Machine-learning estimates, not calculations

Task: estimate the estimated r2SCAN+rVV10 result for tetragonal CuAlS2(101) covered by hexagonal HfB2(0001) (remark: this method failed a lab check: work of separation).
Answer: work of separation 2.68 J/m²

Q: What does estimated r2SCAN+rVV10 give for tetragonal AgTcO4(112) covered by cubic TaC(100) (remark: this method failed a lab check: work of separation)?
A: The work of separation is 1.6 J/m².

Task: estimate the estimated r2SCAN+rVV10 result for a Li(110)/BN(0001) (layered boron nitride type) stack (remark: this method failed its lab check).
Answer: work of separation 0.2 J/m²

Task: estimate the estimated r2SCAN+rVV10 result for a La(111)/MnP-type PdSi(111) stack (remark: this method has passed no lab check, and failed one on pairs that react).
Answer: work of separation 2.99 J/m²

Task: estimate the estimated r2SCAN+rVV10 result for P63/mcm Zr5Si3(0001) on R-3m TlErS2(0001) (remark: this method failed a lab check: work of separation).
Answer: work of separation 1.59 J/m²

Task: estimate the estimated r2SCAN+rVV10 result for orthorhombic HfSi2(021) covered by tetragonal Ti5Se4(110).
Answer: work of separation 1.1 J/m²

Q: What does estimated r2SCAN+rVV10 give for orthorhombic AgCuS(001) covered by tetragonal LaOF(101)?
A: The work of separation is 0.68 J/m².

Q: What does estimated r2SCAN+rVV10 give for cubic K2SnCl6(110) covered by cubic MgAu(110) (remark: this method failed a lab check: work of separation)?
A: The work of separation is 0.91 J/m².